compound, symmetry, case, functional, heat of solution from its element [eV]
In, P63/mmc, dilute S solute, ML-DFT-r2SCAN, 0.20
Mg, P63/mmc, dilute Co solute, ML-DFT-r2SCAN, 0.84
C, #194, dilute As impurity, ML-r2SCAN+rVV10, 6.08
Ti, #194, dilute Ir impurity, ML-DFT-r2SCAN, -1.36